Surrogate-model predictions

Compound	Method	Remark	W_sep [J/m²]
tetragonal Y2BiO2 (101)/orthorhombic Ni2Ge (100) junction	ML-estimated r2SCAN+rVV10	-	1.6
I41md NbAs(001) on R-3c ZnCO3(10-14)	ML-estimated r2SCAN+rVV10	this method failed a lab check: work of separation	1.68
Ce(001) on N-ended Ta2N(0001) (ε-Fe2N structure)	ML-estimated r2SCAN+rVV10	this method has passed no lab check, and failed one on pairs that react	3.63
P63/mmc Ti2AlC(0001) on I4/m Ti5Se4(110)	ML-estimated r2SCAN+rVV10	-	2.57